Surrogate-model predictions

C migration by the interstitial mechanism in Ge [Fd-3m] (diamond-cubic, charge +2) was studied in ML-estimated r2SCAN, where its activation energy for migration equals 0.67 eV.

Within ML-estimated HSE06, Nb on the Zn sublattice and N substituting for O on neighbouring sites in wurtzite ZnO is found to have a fixed-charge binding energy (q = +2) of 2.29 eV.

A complex of aluminum in place of one carbon atom and a cobalt atom occupying a carbon site in cubic diamond (C) was studied in surrogate HSE06, where its Fermi-level-dependent binding energy at mid-gap equals 0.64 eV.

A complex of a F_i interstitial and a Fe_i interstitial in silicon was studied in ML-predicted HSE06, where its energy lowering upon pairing, F_i(-1) + Fe_i(+1) → F_i–Fe_i(0) equals 1 eV.

Within estimated r2SCAN, Li on Ti moving with a neighbouring V_Ti in TiN (rock-salt) is found to have a migration barrier of 3.29 eV.

Within surrogate r2SCAN, As in interstitial configuration with charge +3 in SiC (3C) is found to have an activation energy for migration of 3.41 eV.

Within ML-estimated HSE06, the first-neighbour pair formed by one Ti atom in place of a host Al atom and a single F interstitial in corundum (Al2O3) is found to have a binding energy associated with Ti_Al(0) + F_i(-1) → Ti_Al–F_i(-1) of 0.46 eV.

Lu at a Ga site paired with a H atom at an interstitial site in β-Ga2O3 was studied in ML-estimated HSE06, where its binding energy (positive if they attract) (Lu_Ga(0) + H_i(+1) → Lu_Ga–H_i(+1)) equals 0.1 eV.